ML-r2SCAN+rVV10 predicts that the NbIrTe4 homobilayer (remark: this method failed a lab check) has an interfacial work of separation of 0.364 J/m².
ML-r2SCAN+rVV10 with HSE06 band edges gives C2/m TaAs2(20-1) deposited on Fm-3m MgO(100), coincidence cell 2 (remark: this method failed a lab check) an electron injection barrier of 4.93 eV.